At the ML-r²SCAN+rVV10 level, amorphous 39ZnO·37SnO<sub>2</sub>·24SiO<sub>2</sub> (remark: a learned potential made the glass) shows a per-atom formation energy of -2.01 eV atom⁻¹. According to ML-r²SCAN+rVV10, amorphous 29.2Al<sub>2</sub>O<sub>3</sub>·24.6In<sub>2</sub>O<sub>3</sub>·46.2ZnO (remark: a learned potential made the glass) has a per-atom formation energy of -2.28 eV atom⁻¹. At the ML-r²SCAN+rVV10 level, a-Si<sub>0.6</sub>Y<sub>0.4</sub>O<sub>0.327</sub>N<sub>0.982</sub> (remark: a learned potential made the glass) shows a per-atom formation energy of -1.89 eV atom⁻¹. According to ML-r²SCAN+rVV10, amorphous 88.9SiO<sub>2</sub>·7.2Al<sub>2</sub>O<sub>3</sub>·3.9Sc<sub>2</sub>O<sub>3</sub> (remark: a learned potential made the glass) has a per-atom formation energy of -3.03 eV atom⁻¹. According to ML-r²SCAN+rVV10, a-As<sub>4</sub>Sb<sub>40</sub>Se<sub>56</sub> (remark: a learned potential made the glass) has a per-atom formation energy of -0.16 eV atom⁻¹. According to ML-r²SCAN+rVV10, amorphous Ge27Sn8Se65 (remark: a learned potential made the glass) has a per-atom formation energy of -0.22 eV atom⁻¹. According to ML-r²SCAN+rVV10, amorphous N68Ti32 oxynitride with 28% N (remark: a learned potential made the glass) has a per-atom formation energy of -1.58 eV atom⁻¹. At the ML-r²SCAN+rVV10 level, a-Ga<sub>19</sub>Ge<sub>14</sub>Te<sub>27</sub>S<sub>40</sub> (remark: a learned potential made the glass) shows a per-atom formation energy of -0.34 eV atom⁻¹. According to ML-r²SCAN+rVV10, amorphous Sn43In32Ge21Co4 oxide (remark: a learned potential made the glass) has a per-atom formation energy of -1.76 eV atom⁻¹. At the ML-r²SCAN+rVV10 level, a-Si<sub>30</sub>B<sub>30</sub>N<sub>17</sub>H<sub>23</sub> (density 1.911 g/cm³) (remark: a learned potential made the glass) shows a per-atom formation energy of -0.19 eV atom⁻¹. According to ML-r2SCAN meta-GGA, Fe<sub>61</sub>Ta<sub>18</sub>W<sub>11</sub>Co<sub>10</sub> amorphous alloy (remark: a learned potential made the glass) has a per-atom formation energy of 0.18 eV atom⁻¹. At the ML-r²SCAN+rVV10 level, a-Y<sub>11</sub>As<sub>8</sub>Te<sub>35</sub>Se<sub>46</sub> (remark: a learned potential made the glass) shows a per-atom formation energy of -0.25 eV atom⁻¹.